Estimated by a model fitted to DFT

Fm-3m PtSn2(110) on P42/mnm IrO2(110) was studied in ML-predicted r2SCAN+rVV10, where its work of separation equals 1.9 J m⁻². CoAl (111) deposited on Tl2PtCl6 (111) was studied in ML-predicted r2SCAN+rVV10 (remark: this method failed a lab check: work of separation), where its work of separation equals 1.5 J m⁻². MoP (10-10) deposited on WN (10-10) was studied in ML-predicted r2SCAN+rVV10, where its work of separation equals 1 J m⁻². Ba2PbO4 (110) deposited on ScN (100) was studied in ML-predicted r2SCAN+rVV10, where its work of separation equals 1.4 J m⁻².